AsNi4Zn3 (I4/mmm) was studied in ML-r²SCAN, where its formation enthalpy equals -0.2 eV per atom.

Within ML-r²SCAN, the (001) facet of Al4CuY2Zn3 (P-4m2, #115) is found to have a WF of 3.8 eV.

Within ML-HSE06, lanthanum copper oxyselenide (I23, #197) is found to have a predicted band gap Eg of 2.6 eV.

Within ML-r2SCAN with HSE06 band edges, La at the H position in AlH3SiCO3 (R-3, #148) (remark: further charges may be stable) is found to have a (0/-) thermodynamic transition level above the valence band edge of 6.0 eV.

Within ML-r2SCAN+rVV10 with HSE06 band edges, B3 AlSb(110) covered by half-Heusler LiAlSi(100) is found to have a ΔEv (film relative to the substrate) of 0.4 eV.

Mo alloyed with Ir (T = 500 K) was studied in ML-r²SCAN, where its ΔG_seg at grain boundaries equals -1.3 eV.

Ba9Cu2Ir2La3 (R-3, #148) was studied in ML-r²SCAN, where its formation enthalpy equals -0.2 eV per atom.

the interface of NaTa0.25Nb0.75O3 with CaZrO3 grown on NdScO3(001) was studied in an ML model of a dielectric-dependent hybrid with spin–orbit coupling (remark: this method failed a lab check), where its ΔEc (second layer relative to the first layer) equals 2.3 eV.

Within ML-r²SCAN, IrPd2Pt (Cm, #8) is found to have a shear modulus of 84 GPa.

The (111) facet of Ge2Ir (Fm-3m, #225) was studied in ML-r²SCAN, where its E_surf equals 0.9 J/m2.

Within ML-HSE06, B at the Si position in silicon(IV) oxide (P3_121, #152) (remark: further charges may be stable) is found to have a (+/0) thermodynamic transition level above the valence band edge of 0.2 eV.

Within ML-r²SCAN, BrLi5O6 (C2/m, #12) is found to have an isotopically pure average lattice thermal conductivity at 300 K (r2SCAN, BTE) of 4 W/(m K).

Within an ML model of a learned potential, Al0.45Si0.37Y0.18O1.685 glass is found to have a dens. of 3.1 g cm⁻³.

Within ML-HSE06, a S vacancy in CsNdS2 (R-3m, #166) (remark: further charges may be stable; 4f levels left out) is found to have a (+/0) thermodynamic transition level above the valence band edge of 2.9 eV.

amorphous Sc54W32Hf14 oxide was studied in ML-r2SCAN+rVV10 (remark: a learned potential made the glass), where its Young's modulus (Y) equals 91 GPa.

Within ML-r2SCAN with HSE06 band edges, Ca2N on CdS(000-1) (remark: this method failed a lab check) is found to have a φBn of 0.0 eV.

the Ga-terminated Ti2GaC(0001)/Os(0001) interface was studied in ML-r2SCAN+rVV10 (remark: this method failed a lab check), where its separation work equals 4.3 J/m2.

The (10-1) facet of C12H13BrO3 (P2_1, #4) (from the bulk band edges) was studied in ML-r2SCAN+rVV10, where its VBM depth below vacuum equals 5.7 eV.

Hf7O16PdSr (P2_1, #4) was studied in ML-r2SCAN0, where its predicted band gap Eg equals 4.5 eV.

Within ML-r2SCAN+rVV10, BiSb2Sc4Te (P2/m, #10) is found to have a shear modulus of 42 GPa.

Within ML-r2SCAN+rVV10, the hexagonal Tc(10-10)/orthorhombic CdP2(100) interface (remark: this method failed a lab check) is found to have an ideal work of separation (W_sep) of 2.5 J/m2.

the interface of GaAs with Hg0.375Zn0.625S grown on GaAs(001) was studied in ML-HSE06 with spin–orbit coupling (remark: this method failed a lab check), where its ΔEv (first layer relative to the second layer) equals 1.0 eV.

Within ML-r2SCAN+rVV10, the 1L ZrS2/NbC(100) interface is found to have an energy per unit area to separate the interface into unrelaxed slabs of 1.1 J/m2.

Within ML-HSE06 with spin–orbit coupling, AlP/Al0.625Ga0.375P on GaAs(001) (remark: this method failed a lab check) is found to have a ΔEc (second layer relative to the first layer) of 0.2 eV.